Neural-network predictions for known or invented materials (not calculations).

Q: What does ML-r²SCAN + spin-orbit coupling give for triclinic La8H8Cl2O4S (P-1)?
A: The spin-splitting strength α in the conduction band is 0.0000 eV Å.

Task: estimate the ML-r2SCAN meta-GGA result for Mg4Ge3Si (P21/m).
Answer: phonon contribution to the Helmholtz free energy (T = 200 K) 15.1 meV/atom

Task: estimate the ML-GW (G₀W₀@r²SCAN) result for monoclinic Ta3ScN6 (C2).
Answer: predicted minimum direct energy gap 2.09 eV

Task: estimate the ML-r²SCAN+rVV10 result for SrNaCrTe3 (Cc).
Answer: K/G 2.31